To the reader: each result here is what a machine-learned model estimates the named functional would give, not a calculation or measurement. Some random noise has been added.

For an extra Cr atom between lattice sites at the boundary between Si(001) and a film of Cr3Si (A15) (remark: an idealized interface), we find the estimated r2SCAN segregation energy (minimum dopant energy over interface sites minus its energy within the semiconductor) to be -2.0 eV.
Result for the H_i defect at the TiAl/Si(001) interface (remark: an idealized interface), estimated r2SCAN level, interfacial segregation energy (energy at the preferred interface site, taking the semiconductor interior as zero): -1.2 eV.
For the Hf_i defect where ScSn2 meets Si(110) (remark: an idealized interface), estimated r2SCAN gives the interface segregation energy (lowest-energy interface site minus semiconductor bulk site) as -1.3 eV.
In the case of a single Fe interstitial at the plane of contact between Hf3Ge2 and Ge(110) (remark: an idealized interface), the interface segregation energy (lowest-energy interface site minus semiconductor bulk site) from estimated r2SCAN is -2.55 eV.
Entry for one Fe atom in an interstitial position at the buried interface of amorphous HfO2-covered Si(001) (remark: an idealized interface; a learned potential made the glass): estimated r2SCAN energy of segregation (dopant at the optimal interface site minus dopant in the semiconductor) = 0.0 eV.
Next is interstitial Mn in the interfacial region of LaC2/Si(001) (remark: an idealized interface), where estimated r2SCAN puts the segregation energy (minimum dopant energy over interface sites minus its energy within the semiconductor) at -1.9 eV.
Density functional theory with estimated r2SCAN puts the segregation energy for the Na interstitial placed at the La-on-Si(110) interface (remark: an idealized interface) at -0.68 eV.
This section concerns a single Ag interstitial at the Cr3Si/Si(001) interface (remark: an idealized interface), whose best-site segregation energy in estimated r2SCAN is about -1.8 eV.
The value we adopt for the estimated r2SCAN interfacial dopant segregation energy of the Nb interstitial at the interface between CuAl (relaxed from COD 9017528) and Si(001) (remark: an idealized interface) is -1.5 eV.
Property: segregation energy per atom (most stable interface position minus a position inside the semiconductor); system: one F atom in an interstitial position at the interface between Sb and SiGe(001) (remark: an idealized interface); estimated r2SCAN value: -0.8 eV.
In the estimated r2SCAN description of the LaZn4/Si(001) heterointerface hosting substitutional S (remark: an idealized interface), the segregation energy is -3.9 eV.
For the Zr_i defect located at the Ge(001)/RuO2 boundary (remark: an idealized interface), we find the estimated r2SCAN interfacial segregation energy (energy at the preferred interface site, taking the semiconductor interior as zero) to be about -7.7 eV.
Entry for Zn substituting for Si at the Si(001) face beneath a layer of amorphous SiO1.22N0.52 (remark: an idealized interface; a learned potential made the glass): estimated r2SCAN interface segregation energy (lowest-energy interface site minus semiconductor bulk site) = -0.50 eV.
For a system consisting of the Pd interstitial at the interface of Nb3In on Si(111) (remark: an idealized interface), the estimated r2SCAN dopant segregation energy (positive if the dopant prefers the semiconductor interior to every interface site) is -2.3 eV.
Estimated interface segregation energy for Fe at an interstitial site sitting between the Ni3Ge film and the Si(111) surface (remark: an idealized interface) (estimated r2SCAN): about -1.8 eV.
The estimated r2SCAN data give the interface segregation energy (lowest-energy interface site minus semiconductor bulk site) for an interstitial Sc atom at the interface between TiGe2 (C54) and Si(111) (remark: an idealized interface) as about -2.0 eV.
